- ML WSi2N4 on a TiTe2 electrode: ML-r2SCAN+rVV10 unrelaxed work of separation 0.28 J/m²
- junction between In0.1875Al0.125Ga0.6875As0.375P0.625 and In0.125Al0.875As, coherently strained to (001)-oriented AlAs0.8125P0.1875: ML-HSE06 with spin–orbit coupling (remark: this method failed a lab check) electron barrier from the first layer into the second -0.17 eV
- junction between SrSnO3 and Ba0.5Pb0.5Hf0.75Sn0.25O3, coherently strained to (001)-oriented BiSc0.25In0.75O3: an ML model of a dielectric-dependent hybrid with spin–orbit coupling (remark: this method failed a lab check) electron barrier from the first layer into the second 1.24 eV
- BaLaNbO5 in Pmm2: ML-DFT (r2SCAN) (remark: without LO-TO splitting) highest zone-center phonon frequency 813 cm-1
- yttrium sulphate (Y2(SO4)3) in R-3c: ML-DFT (r2SCAN) hole mass 9.5 m_e
- Na8Te3O11 in P2_1/c: ML-HSE06 with spin-orbit coupling where it matters, over all directions mean electron effective mass 1.40 m_e
- BeZnSi2As4 in I-4, Sn on As's site, in the growth that favours it most: ML-r2SCAN with HSE06 band edges (remark: further charges may be stable) formation energy with Fermi level in mid gap 1.34 eV
- Al (001) in contact with Ta-terminated Ta2N (0001) (ε-Fe2N structure): ML-r2SCAN+rVV10 (remark: this method failed a lab check) work of separation 4.43 J/m²